Estimates for ideal, clean interfaces

[ML-predicted r2SCAN+rVV10] P-3m1 Ta2C(01-11) on P212121 BaGeO3(001) (remark: this method failed a lab check: work of separation): W_sep = 1.26 J m-2
[ML-predicted r2SCAN+rVV10] cubic PrB6(111)/rhombohedral InF3(01-12) interface (remark: this method failed a lab check: work of separation): W_sep = 0.9 J m-2